Estimated by a model fitted to DFT

CaBr₂(010) [Pnnm] on top of HfO₂(111̄) [P2₁/c] was studied in ML-predicted r2SCAN+rVV10, where its interface separation energy equals 0.73 J/m^2.